Estimated by a model fitted to DFT

1. ZrO2 in P21/c, Ru migration by the interstitial mechanism, monoclinic, charge +2: ML-predicted r2SCAN meta-GGA migration barrier 3.32 eV
2. silicon carbide in F-43m, no. 216, V(C)-mediated As(C) diffusion, 3C, q=+2: ML-HSE06 hybrid DFT migration barrier 6.07 eV